Machine-learning estimates for real and hypothetical materials (not simulated directly):

When amorphous Ti–O–N (35.3 at.% Ti, 53.1 at.% O and 11.7 at.% N) is calculated with ML-r²SCAN with HSE06's shift (remark: a learned potential made the glass; this method failed a lab check), the estimated Tauc gap is 3.33 eV.
When amorphous La–Pb–O (30.5 at.% La, 11.9 at.% Pb and 57.6 at.% O) is calculated with ML-r²SCAN with HSE06's shift (remark: a learned potential made the glass; this method failed a lab check), the estimated Tauc gap is 2.98 eV.